ML-r2SCAN meta-GGA gives the (110) surface of V-Ga-Cu-Ni compound V2Ga4Cu3Ni7 (#225) an adsorption energy of F by r2SCAN of -1.57 eV. an ML model of the study of adsorption in HSE06+D4 (starting from r2SCAN's structures) predicts that NaNi34Zn23InGe5 (001) (#65) has an adsorption energy of H by HSE06+D4 of -0.79 eV. ML-BEEF-vdW, on RPBE's structures gives the (12-32) surface of calcium yttrium germanide CaY3Ge3 (#161) an adsorption energy of OH by BEEF-vdW of -2.43 eV. ML-RPBE gives the (121) surface of TaPd4Al3 (Pmmn) an adsorption energy of N by RPBE of -1.28 eV. ML-RPBE predicts that the (110) surface of Nb-Ni compound NbNi2 (#71) has an adsorption energy of H by RPBE of -0.59 eV. ML-RPBE gives Sr3V4Fe4GeRu4 (111) (#6) an adsorption energy of H by RPBE of -0.76 eV. ML-r2SCAN meta-GGA predicts that the (130) surface of yttrium bismuth selenide Y7BiSe5 (#63) has an adsorption energy of H2O by r2SCAN of -1.14 eV. ML-RPBE gives the (0001) surface of Rh5Cu2Al6 (R-3m) an adsorption energy of CO by RPBE of -0.98 eV. ML-r2SCAN meta-GGA predicts that Li5AlSi2O8 (100) (#4) has an adsorption energy of H2O by r2SCAN of -1.01 eV. an ML model of the study of adsorption in HSE06+D4 (starting from r2SCAN's structures) predicts that the (0001) surface of calcium beryllium mercury phosphide Ca2BeHg3P4 (#164) has an adsorption energy of NH3 by HSE06+D4 of -0.89 eV. ML-RPBE gives ordered AgGaTe1.5S0.5 (101) (#5) an adsorption energy of N by RPBE of 1.98 eV. ML-RPBE gives the (132) surface of Sr-Bi compound Sr3Bi5 (#43) an adsorption energy of H by RPBE of 0.24 eV. an ML model of the study of adsorption in HSE06 (starting from r2SCAN's structures) gives the (10-10) surface of aluminum indium nitride Al2InN (#194) an adsorption energy of H by HSE06 of -0.31 eV. ML-RPBE gives Rh2PtGeBi2 (10-13) (#194) an adsorption energy of H by RPBE of -0.17 eV. ML-RPBE gives the (10-14) surface of Ni2Sb3 (R-3c) an adsorption energy of S by RPBE of -0.06 eV. an ML model of the study of adsorption in HSE06 (starting from r2SCAN's structures) gives the (221) surface of Co-Au compound Co5Au3 (#65) an adsorption energy of H by HSE06 of -0.53 eV. ML-RPBE predicts that the (11-21) surface of ScNiIn (P-62m) has an adsorption energy of N by RPBE of -1.03 eV. ML-r2SCAN meta-GGA gives the (111) surface of yttrium silicide YSi3 (#221) an adsorption energy of C by r2SCAN of 2.95 eV. ML-RPBE gives the (111) surface of Ni-Mo compound NiMo7 (#225) an adsorption energy of OOH by RPBE of 2.35 eV. an ML model of the study of adsorption in HSE06 (starting from r2SCAN's structures) predicts that Li2In2AlGe2As (110) (#36) has an adsorption energy of O by HSE06 of -0.39 eV. ML-r2SCAN meta-GGA predicts that Ca2YAl4Si3Ge2Pt7 (101) (#5) has an adsorption energy of H by r2SCAN of -0.49 eV. an ML model of the study of adsorption in HSE06 (starting from r2SCAN's structures) predicts that the (110) surface of Mg-In-Sn compound Mg5InSn4 (#123) has an adsorption energy of CH3 by HSE06 of 0.75 eV. ML-RPBE predicts that the (10-1) surface of InNb3O9 (P21/m) has an adsorption energy of H by RPBE of 0.35 eV. an ML model of the study of adsorption in HSE06+D4 (starting from r2SCAN's structures) gives NaHfU2Ag5S10 (010) (#35) an adsorption energy of CO by HSE06+D4 of -0.50 eV. an ML model of the study of adsorption in HSE06 (starting from r2SCAN's structures) gives the (110) surface of YSc5Mg4 (P4/mmm) an adsorption energy of CO by HSE06 of -3.20 eV. ML-r2SCAN meta-GGA gives the (001) surface of C2AlSi3 (P4mm) an adsorption energy of H by r2SCAN of -0.78 eV. ML-r2SCAN meta-GGA gives ordered Li0.5K1.5RuO3 (13-1) (#12) an adsorption energy of H2O by r2SCAN of -0.89 eV. ML-r2SCAN meta-GGA gives the (102) surface of NiIrCu2 (P4mm) an adsorption energy of H by r2SCAN of -0.67 eV. ML-RPBE predicts that the (112) surface of NaNdMo2O8 (I-4) has an adsorption energy of CH3 by RPBE of 1.28 eV. ML-RPBE predicts that the (001) surface of Zn-Fe-Ag compound ZnFe4Ag3 (#11) has an adsorption energy of HCOO by RPBE of -0.66 eV. an ML model of the study of adsorption in HSE06 (starting from r2SCAN's structures) predicts that the (100) surface of Ti (Pm-3n) has an adsorption energy of H by HSE06 of -1.20 eV. ML-RPBE predicts that VO4Ge (10-2) (#12) has an adsorption energy of H by RPBE of -0.41 eV.